Predictions of a model fitted to DFT for known or invented materials (not calculations)

We ran ML-r2SCAN+rVV10 on Cu1 Nd1 S2 in P2_1/c, No. 14 and found that its elastic constant C12 is 55 GPa.
We ran ML-HSE06 hybrid DFT on Hf2N2S in P63/mmc and found that its ρ_calc is 9.8 g/cc.
When Cu2 Sn2 Zr5 in Cmce, No. 64 is calculated with ML-r2SCAN+rVV10, the interband ε2 at 0.75 eV is 46.7.
We ran ML-r2SCAN meta-GGA on Si1 Ta2 Zr1 in Cmcm, No. 63 and found that its elastic constant C12 is 125 GPa.
We ran ML-r2SCAN meta-GGA on Mg1 Nb4 Se8 in P6_3/mmc, No. 194 and found that its R at λ = 450 nm is 38.0 %.
When Al4 Cu5 in P-1, No. 2 is calculated with ML-r2SCAN meta-GGA, the imaginary permittivity ε″ at 633 nm is 28.9.
When Ca4Ag2GeO9 in P-43m is calculated with ML-r2SCAN meta-GGA, the effective d33 along the optimum direction is 9.3 pC/N.
When Mo1 Si3 W2 in P4/nmm, No. 129 is calculated with ML-r2SCAN meta-GGA, the electronic density of states N(EF) with SO coupling is 0.281 per eV per atom.
We ran ML-r2SCAN meta-GGA on C1 Ga3 Rh1 in Cmcm, No. 63 and found that its imaginary permittivity ε″ at 633 nm is 19.3.
When Au3 Ce1 Co3 Rb7 Te4 in Cmcm, No. 63 is calculated with ML-r2SCAN+rVV10, the c-axis hole mass mh,c is 5.1 mₑ.
We ran ML-r2SCAN+U on O9 Sc2 V4 in P2/c, No. 13 and found that its elastic constant C33 is 317 GPa.
When Ag1 Al1 Ge1 Se4 in I-4, No. 82 (at 300 kelvin) is calculated with ML-r2SCAN meta-GGA, the lattice thermal conductivity κL is 2.07 W/m·K.
We ran ML-r2SCAN meta-GGA on Ba2Ni7P4 in Pmn21 and found that its elastic constant C13 is 77 GPa.
We ran ML-r2SCAN meta-GGA on B1 Si1 W2 in P4mm, No. 99 and found that its ν is 0.238.
When Ga3 Rh2 Zr3 in P-62m, No. 189 is calculated with ML-r2SCAN meta-GGA, the predicted SOC-corrected band gap is 0.00 eV.
We ran ML-r2SCAN meta-GGA on Ti4NiAs4Pt3 in Pm-3m and found that its logarithmic volume derivative of the magnetic moment is 4.52.